Surrogate-model predictions

Calculations on a fcc Co(100)/tetragonal XeIF₇(001) junction with surrogate r²SCAN+rVV10 (remark: this method failed a lab check: work of separation) yield a work of separation W_sep of 0.36 J/m2.
Calculations on the RuAl(110)/YVO₄(100) (zircon structure) interface with surrogate r²SCAN+rVV10 (remark: this method failed a lab check: a work of adhesion's change between two substrates) yield a work of separation W_sep of 0.95 J/m2.
Calculations on a cubic PtSn₂(111)/rhombohedral Ba₂PCl(011̄2) junction with surrogate r²SCAN+rVV10 (remark: this method failed a lab check: work of separation) yield a work of separation W_sep of 0.81 J/m2.
Calculations on a fcc Ni(100)/hexagonal ScB₂(112̄0) junction with surrogate r²SCAN+rVV10 yield a work of separation W_sep of 4.22 J/m2.
Calculations on a hexagonal BaAg₅(0001)/C40 TaGe₂(0001) junction with surrogate r²SCAN+rVV10 yield a work of separation W_sep of 2.01 J/m2.
With surrogate r²SCAN+rVV10, we obtain for Fm-3m SrO(100) on R-3m KLaO2(10-14) a work of separation W_sep of 1.38 J/m2.
Calculations on a tetragonal NbAs(103)/tetragonal Y₂BiO₂(101) junction with surrogate r²SCAN+rVV10 yield a work of separation W_sep of 0.97 J/m2.
Calculations on Pmmn TaNi3(010) on Pm-3m TiIr3(100) with surrogate r²SCAN+rVV10 yield a work of separation W_sep of 5.24 J/m2.
With surrogate r²SCAN+rVV10, we obtain for a hexagonal NiAs(101̄0)/sillenite Bi₁₂GeO₂₀(110) junction (remark: this method failed a lab check: work of separation) a work of separation W_sep of 0.62 J/m2.
Calculations on a cubic FeRh(110)/fcc Cu(111) junction with surrogate r²SCAN+rVV10 yield a work of separation W_sep of 3.63 J/m2.
With surrogate r²SCAN+rVV10, we obtain for Pm-3m ScPt3(111) on I4/mmm NbGa3(112) a work of separation W_sep of 3.77 J/m2.
Calculations on a fcc Au(111)/cubic GaSb(111)B junction with surrogate r²SCAN+rVV10 (remark: this method failed a lab check: work of separation) yield a work of separation W_sep of 1.35 J/m2.
Calculations on a tetragonal WB(001)/CsCl-type NdHg(100) junction with surrogate r²SCAN+rVV10 yield a work of separation W_sep of 3.23 J/m2.
Calculations on a hexagonal LaGa₂(101̄2)/cubic BeSe(110) junction with surrogate r²SCAN+rVV10 (remark: this method failed a lab check: work of separation) yield a work of separation W_sep of 0.79 J/m2.
With surrogate r²SCAN+rVV10, we obtain for a monoclinic CoGe(001)/cubic AlAs(100) junction (remark: this method failed a lab check: work of separation) a work of separation W_sep of 2.74 J/m2.
With surrogate r²SCAN+rVV10, we obtain for a hexagonal Ni₃N(112̄1)/hexagonal Ru(101̄1) junction a work of separation W_sep of 5.2 J/m2.
With surrogate r²SCAN+rVV10, we obtain for Cr(110) on TiO2-ended BaTiO3(001) (cubic perovskite structure) (remark: this method failed a lab check: a work of adhesion's change between two substrates) a work of separation W_sep of 2.39 J/m2.
Calculations on R-3m Sb(01-15) on Fddd RuAl2(101) with surrogate r²SCAN+rVV10 (remark: this method failed a lab check: work of separation) yield a work of separation W_sep of 1.44 J/m2.
Calculations on a TaN(101̄0) [P6̄2m]/half-Heusler LiAlGe(110) junction with surrogate r²SCAN+rVV10 (remark: this method failed a lab check: work of separation) yield a work of separation W_sep of 2.29 J/m2.
With surrogate r²SCAN+rVV10, we obtain for Pm-3m NiAl(110) on Pm-3m SrTiO3(110) (remark: this method failed a lab check: work of separation) a work of separation W_sep of 1.28 J/m2.
Calculations on a fluorite CaF₂(110)/monoclinic YTaO₄(001) junction with surrogate r²SCAN+rVV10 yield a work of separation W_sep of 1.04 J/m2.
With surrogate r²SCAN+rVV10, we obtain for R-3m B13C2(0001) on P-3m1 Hf2N2S(0001) (remark: this method failed a lab check: work of separation) a work of separation W_sep of 2.67 J/m2.
Calculations on the Pt(111)/B₂O₃(011̄1) (trigonal boria structure) interface with surrogate r²SCAN+rVV10 (remark: this method failed a lab check: a work of adhesion's change between two substrates) yield a work of separation W_sep of 0.4 J/m2.
With surrogate r²SCAN+rVV10, we obtain for an orthorhombic V₆Si₅(110)/hexagonal Ru(0001) junction a work of separation W_sep of 5.14 J/m2.